A fitted model's guesses for known or invented materials.

Calculations on the junction between ZnxCd1−xSe (x = 0.1875) and In0.1875Al0.8125As0.8125Sb0.1875, coherently strained to (001)-oriented InP with ML-HSE06 with spin–orbit coupling (remark: this method failed a lab check) yield a hole barrier from the first layer into the second of -0.7 eV.
Calculations on the (0001) surface of K5ZnTeSe3 (R-3) (from the bulk band edges) with ML-HSE06 yield an ionization energy of 3.5 eV.